glassy Al-Ta-Si-O (cation ratio Al:Ta:Si = 47:36:17) was studied in ML-r²SCAN (remark: a learned potential made the glass), where its predicted band gap E_g including band-tail states equals 3.79 eV.

SrCr2O10P2 (P1, No. 1) was studied in ML-r2SCAN+U, where its bulk modulus K equals 98 GPa.

Within ML-r2SCAN+rVV10 with HSE06 band edges, In(101) bonded to TiO2-terminated SrTiO3(001) (cubic perovskite structure) is found to have an electron barrier height of 0.10 eV.

Within ML-r²SCAN, Mn6ZrGe4(10-11) (R-3m, No. 166) is found to have an E_surf of 1.34 J m⁻².

Within an ML model of a dielectric-dependent hybrid+SOC, Y0.5Bi0.5ScO3/La0.5Bi0.5ScO3 on Sr0.5Ca0.5Zr0.5Ti0.5O3(001) (remark: this method failed a lab check) is found to have a CBO (La0.5Bi0.5ScO3 − Y0.5Bi0.5ScO3) of -0.51 eV.

largely disordered Zr3Zn on amorphous ZrO2 was studied in ML-r²SCAN (remark: a learned potential made the glass; this method failed a lab check), where its effective metal work function equals 3.65 eV.

C6H14O4N4S (C2/c, No. 15) was studied in ML-r2SCAN+rVV10, where its formation energy per atom equals -0.43 eV/atom.

InxGa1−xAs (x = 0.5625)/InxAl1−xAs (x = 0.3125) on a (001) InP substrate was studied in ML-HSE06+SOC (remark: this method failed a lab check), where its CBO (In0.3125Al0.6875As − In0.5625Ga0.4375As) equals 0.81 eV.

glassy Ge4Te was studied in ML-r2SCAN with HSE06's shift (remark: a learned potential made the glass; this method failed a lab check), where its predicted Tauc-plot optical bandgap equals 0.29 eV.

Sr8RhPdAu2 (P2/m) was studied in ML-r²SCAN, where its bulk modulus K equals 24.3 GPa.

Cr replacing P in CdP2 (P4_32_12, No. 96) was studied in ML-HSE (remark: further charges may be stable), where its trap level E_t − E_v (0/1−) equals 1.12 eV.

Within ML-HSE06+SOC, In0.1875Al0.0625Ga0.75Sb/InxAl1−xSb (x = 0.3125) on a (001) GaSb substrate (remark: this method failed a lab check) is found to have a CBO (In0.3125Al0.6875Sb − In0.1875Al0.0625Ga0.75Sb) of 0.47 eV.

Within ML-r²SCAN, a Mo3Be/a-HfO2 stack (remark: a learned potential made the glass; this method failed a lab check) is found to have an effective metal work function of 3.84 eV.

Within ML-r2SCAN+rVV10, CaZnO2 (C2/m, No. 12) is found to have a formation energy per atom of -2.40 eV/atom.

Within ML-r2SCAN with HSE06's shift, amorphous Al75Ni25 oxide (remark: a learned potential made the glass; this method failed a lab check) is found to have a predicted Tauc-plot optical bandgap of 4.62 eV.

Within ML-r²SCAN, Ir3Ga9Zn12Al4Ba3 (R3, No. 146) is found to have an electrical resistivity at 300 K of 52 μΩ-cm.

Co3Ca(11-23) (P6_3/mmc, No. 194) was studied in ML-r²SCAN, where its E_surf equals 1.28 J m⁻².

glassy Ga-Zn-W-O (cation ratio Ga:Zn:W = 53:36:11) was studied in ML-r2SCAN+rVV10 (remark: a learned potential made the glass), where its mass density ρ_m equals 5.58 g/cm³.

Within ML-r²SCAN, Cu3Si (I4/mmm) is found to have a plasma frequency of 7.73 eV.

HgFr2Te2 (C2/m, No. 12) was studied in ML-r²SCAN, where its high-frequency relative permittivity equals 4.27.

Within ML-r2SCAN+rVV10, Ba3Ge2O7 (Pmma, No. 51) is found to have a conduction-band effective mass of 0.47 m0.

Within an ML model of a learned potential, glassy Se-Mn-Ge-Si (18 at.% Mn, 10 at.% Ge and 9 at.% Si, balance Se) is found to have a ρ_mass of 3.88 g/cm³.

Li3Mn4Ni9Pd36Pt12 (P4/mmm) was studied in ML-r²SCAN, where its bulk modulus K equals 183 GPa.

Within ML-r2SCAN+rVV10, 1L-SnS2 in contact with V(110) is found to have an unrelaxed work of adhesion of 8.31 J m⁻².

Ge3P6W2O6F12 (P3m1, No. 156) (at 300 K) was studied in ML-r2SCAN+U, where its lattice thermal conductivity κ_l in the absence of isotopic disorder equals 1.77 W/(m K).

Hf5O2V5 (C2/m, No. 12) was studied in ML-r²SCAN, where its electrical resistivity at 300 K equals 105 μΩ-cm.

Within ML-r²SCAN, PdRhYLa(111) (F-43m, No. 216) is found to have a vacuum work function of 2.80 eV.

Within ML-r2SCAN with HSE06 band edges, antisite Rh on the Hg sublattice in Rh2HgSe4 (Fd-3m, No. 227) (remark: further charges may be stable) is found to have a trap level E_t − E_v (0/1−) of 0.72 eV.

Within ML-r2SCAN with HSE06 band edges, P vacancy in Sr3Mg5Si4Hg2P12 (C2/c) (in the growth that favours it most) (remark: further charges may be stable) is found to have a formation energy with the Fermi level at midgap of 1.88 eV.

InPd2La (Cmcm, No. 63) was studied in ML-r²SCAN, where its plasma frequency equals 3.98 eV.

Within ML-HSE, SF4 (P2_12_12_1, No. 19) is found to have a predicted energy band gap of 6.71 eV.

InGa4As2P3 (Pmmn) was studied in ML-r2SCAN+rVV10, where its shear modulus of elasticity equals 46.7 GPa.